Surrogate-model predictions

Formula	Space group	Case	Theory	Migration barrier [eV]
alumina	C2/m, #12	diffusion of O-site Te via O vacancies, θ-phase, q = 0	surrogate r²SCAN	4.38